compound  space group  functional  remark  result
monoclinic antimony oxybromide  #14  ML-r2SCAN  -  valence-band separation Ev1 − Ev2 0.026 eV
TaNiRhZr  I-4m2  ML-r2SCAN  probably metallic, and in good metals electrons carry most of the heat  glass limit of κ_lat 0.783 W/mK
monoclinic Na₃AsO₃S  #11  ML-r2SCAN  -  F_vib(200 K) 38.1 meV per atom
orthorhombic Ca₃Mg₂Pb₃Se₈  #65  ML-r²SCAN+rVV10 and r²SCAN  -  electron-polaron mass m_pol 0.365 m_e
orthorhombic Ir₃Si₄  #62  ML-r2SCAN  -  product of electrical resistivity ρ and carrier mean free path λ 33.6 ×10⁻¹⁶ Ω m²
tetragonal Mn₄Rh₃Zn  #139  ML-r2SCAN  -  E_coh 4.24 eV/atom
trigonal Mg₃NiNb₂O₉  #150  ML-r²SCAN shifted to the HSE06 gap  -  direct absorption coefficient at 589 nm 0.0 per μm
triclinic Mg₁₄ZnNiO₁₆  #1  ML-r²SCAN+U+rVV10  -  elastic stiffness constant C13 93 GPa
tetragonal KSn₂Br₅  #140  ML-r²SCAN+rVV10  -  elastic stiffness constant C44 9.9 GPa
monoclinic GaZrF₇  #14  ML-r²SCAN+U  -  estimated minimum direct energy gap 6.68 eV
tetragonal Sc₄Ti₂Al₃Ge₃C₃  #121  ML-r2SCAN  -  elastic stiffness constant C11 255 GPa
cubic La₄Y₂VTcRh₂  #215  ML-r2SCAN  -  visible transmittance T_vis at a film thickness of 10 nm 22.4 %